However they are worded, all statements below give machine-learned estimates of the named method's results, not calculations or measurements. Some random noise has been added.

Density functional theory with ML-estimated r2SCAN puts the interfacial segregation energy for Ta at an interstitial site at the Si(001) face beneath a layer of amorphous Sc0.9Al0.1O1.5 (remark: an idealized interface; a learned potential made the glass) at 0.2 eV.
In the ML-estimated HSE06 description of Mg substituting for Si adjacent to the H interstitial in orthorhombic Si2N2O, the defect-pair binding energy (all species neutral, positive for attraction) is about 5.1 eV.
What does ML-estimated r2SCAN give for the segregation energy of the Ga-on-Si substitution in the interfacial region of ScPd2Ga (relaxed from COD 1523491)/Si(001) (remark: an idealized interface)? -1.09 eV.
The separation energy per unit area (after relaxation, impurity kept on the side that minimizes the energy) for an overlayer of Sn(100) on fluorite-type CoSi2(110) with F at 1 monolayer coverage at the buried interface (remark: not checked against measurements), according to ML-estimated r2SCAN, is about 0.03 J/m2.
ML-estimated r2SCAN puts the work of separation for the Cu(001)/aluminium diboride-type ScB2(10-11) interface with 4.8 atoms/nm² of Mg (remark: not checked against measurements) at 2.7 J/m².
Within the ML-estimated r2SCAN approximation, the interface segregation energy for Te at a site normally held by Si in the interfacial region of Sc/Si(001) (remark: an idealized interface) takes the value -2.51 eV.
